Rough figures, taken from calculations and perturbed at random

According to approximate HSE06, C substituting for O immediately neighbouring Al at a site normally held by Ga in beta-Ga2O3 (space group C2/m) (remark: Al_Ga–C_O(+2) has rearranged away from the named sites; the host may rearrange around Al_Ga–C_O(+2); the host may rearrange around C_O(+2)) has a binding energy for Al_Ga(0) + C_O(+2) → Al_Ga–C_O(+2) of -0.33 eV. At the approximate HSE06 level, Mg on Ga's site next to interstitial H in zinc-blende GaP shows a reaction energy gain for Mg_Ga(-1) + H_i(-1) → Mg_Ga–H_i(-2) of -0.47 eV.